Q: What does ML-r²SCAN give for a (40-1)-oriented AuTa$_{4}$Os$_{5}$ surface in C2/m, no. 12?
A: The surface energy γ is 2.65 J/m².

Q: What does ML-r²SCAN+rVV10 give for the RuAl(110)/Ga$_{2}$O$_{3}$(01−12) (corundum type) interface (remark: this method failed a lab check)?
A: The W$_{sep}$ is 1.92 J/m².

Task: estimate the ML model of the study of adsorption in HSE06+D4 (starting from r²SCAN's structures) result for a (20-1)-oriented CaNiSi$_{2}$O$_{6}$ clinopyroxene surface.
Answer: adsorption energy ΔE_O calculated with HSE06+D4 3.20 eV

Q: What does ML-r²SCAN+D4 give for Li$_{3}$Cr$_{2}$PaSe$_{6}$ in C2/m, no. 12?
A: The compression modulus is 51.0 GPa.

Task: estimate the ML-r²SCAN result for Pu$_{2}$Ta$_{8}$Tl$_{4}$SnO$_{30}$ in I4$_{1}$/a, no. 88.
Answer: hole effective mass 6.5 m_e

Task: estimate the ML-r²SCAN result for a neutral Ce-site vacancy in CeCuGe in Pmmn, no. 59 (cerium-rich environment).
Answer: E$_{f}$ 3.40 eV

Q: What does ML-r²SCAN give for lanthanum heptatantalate in P-6c2, no. 188 (at 300 kelvin)?
A: The monoisotopic lattice thermal conductivity is 2.04 W/(m·K).

Task: estimate the ML-r²SCAN result for VCoPdCu in I-4m2, no. 119.
Answer: plasma frequency 3.63 eV

Q: What does ML-r²SCAN+rVV10 give for strontium bromide in Pnna, no. 52 (remark: without LO-TO splitting)?
A: The ω$_{max}$(Γ) is 160 cm⁻¹.

Q: What does ML-r²SCAN give for Sc$_{3}$GaC in Pm-3m, no. 221?
A: The plasma frequency is 0.65 eV.

Q: What does ML-r²SCAN+rVV10 give for Ca$_{2}$PbSnS$_{3}$Te in Pmmm, no. 47?
A: The compression modulus is 56 GPa.

Q: What does ML-r²SCAN give for Hf4AlN4 in Cc?
A: The compression modulus is 222 GPa.

Task: estimate the ML-r²SCAN result for a neutral Tl-site vacancy in Tl$_{3}$LaS$_{3}$ in P2$_{1}$/m, no. 11 (thallium-rich environment).
Answer: E$_{f}$ 1.57 eV

Q: What does ML-r²SCAN give for ScIr$_{4}$ in I4/mmm, no. 139?
A: The compression modulus is 276 GPa.

Q: What does ML-r²SCAN+rVV10 give for Nb$_{3}$OP$_{3}$ in P6$_{3}$/m, no. 176?
A: The shear modulus of elasticity is 73 GPa.

Q: What does ML-r²SCAN+rVV10 with HSE06 band edges give for BeS(110) [F-43m]/ZnSnSb$_{2}$(100) [I-42d]?
A: The valence band offset of BeS with respect to ZnSnSb$_{2}$ is -2.44 eV.

Task: estimate the ML-r²SCAN with HSE06's shift result for amorphous Zr$_{0.29}$Al$_{0.26}$Ta$_{0.23}$Hf$_{0.22}$O$_{1.985}$ (remark: a learned potential made the glass; this method failed a lab check).
Answer: estimated Tauc band gap 4.98 eV

Task: estimate the ML-r²SCAN+U result for SnV$_{2}$(AsO$_{4}$)$_{3}$ in C2, no. 5.
Answer: hole effective mass 13.6 m_e

Task: estimate the ML-HSE06 result for Cu vacancy in AgCuBeSiTe4 in I-4 (remark: further charges may be stable).
Answer: E(-/0) - E$_{VBM}$ 0.04 eV

Task: estimate the ML-r²SCAN result for a (100)-oriented ScTaAg surface in P4/nmm, no. 129.
Answer: work function φ 3.46 eV

Task: estimate the ML-r²SCAN+rVV10 result for amorphous Ti61Sr14Zr13Nb12 oxide (remark: a learned potential made the glass).
Answer: formation energy per atom (E$_{form}$) -3.33 eV per atom

Q: What does ML-r²SCAN+U give for NiSnF$_{6}$ in R-3, no. 148?
A: The electron effective mass is 0.61 m_e.

Task: estimate the ML-r²SCAN result for V5P3N in P63/mcm.
Answer: plasma frequency 2.58 eV

Q: What does ML-r²SCAN give for Hf$_{5}$Si$_{3}$/Si(001), with F segregated at the interface?
A: The specific interface energy γ$_{i}$ is 0.22 J/m².